Estimates, from a fitted model

For each compound: ML-estimated fundamental gap [eV]; ML-estimated average atomic volume [Å³]; ML-estimated static dielectric constant; ML-estimated thermal conductivity κ [W/(m K)]
Ca8CdGe6O21, 4.87, 13.93, 11.4, 2.37
Cs5SnP2.1As0.9, 0.99, 39.4, 11.4, 0.50
K2CuGe3Se6, 1.66, 27.4, 10.5, 0.79
Pb0.85Ca0.15Te0.5Se0.35O0.15, 0.62, 29.5, 90, 0.467
Cd4S6Sn, 2.16, 23.0, 13.0, 1.47
Cl2CuI2Rb2, 1.54, 34.3, 6.6, 0.62
Ag2BaSe4Si, 1.79, 25.8, 11.7, 0.469
CaKS5SnV, 1.40, 24.6, 11.1, 1.41
Tl6Ni(TeO5)2, 2.41, 16.80, 20.5, 0.97
CsIn0.5Al0.5Se2, 2.87, 34.8, 7.8, 0.65
BeMn2S3, 2.86, 18.28, 11.0, 3.49
RbYHg0.95Cd0.05Se3, 2.43, 29.2, 13.8, 0.67
Ge2Te3, 1.02, 30.8, 19.5, 3.29
Yb0.25Ho0.75CoO3, 1.42, 10.29, 18.5, 3.59
Sc0.54Gd0.46VO4, 3.46, 12.89, 13.1, 5.9
Cs0.9Rb0.1InSn2Se6, 1.87, 31.6, 12.5, 0.58
HI0.95Br0.05, 4.50, 28.7, 5.01, 1.43
GdH2KO9Se2, 4.87, 13.93, 8.1, 1.57
BO8V2Y, 3.33, 11.98, 10.3, 5.8
P0.8Si0.2, 1.12, 18.37, 12.4, 8.7
CuEuGdTe3 [#62], 1.16, 29.2, 16.6, 1.03
Ga2Sn2Se5 [Pna21], 1.63, 26.1, 23.2, 0.88
GdKO2 [#166], 5.28, 16.68, 12.6, 4.83
KBr0.66I0.34, 6.33, 38.7, 4.92, 2.08
AlO6ScTe, 4.62, 10.63, 13.4, 11.1
Zn0.76Ca0.24O, 3.51, 12.82, 9.6, 6.8
KRb2BiCl6, 3.28, 32.9, 9.2, 0.51
FeI4NiO12 [#1], 2.42, 14.27, 9.8, 1.84
FeSiTe3 [#148], 0.62, 26.8, 15.3, 1.85
Sc2S2.55Se0.45, 1.95, 21.4, 18.3, 3.22
Ag2FeGeSe4, 1.26, 24.2, 11.6, 0.55
Cs3AlSe0.02Ge1.98O7, 5.15, 18.91, 7.8, 1.23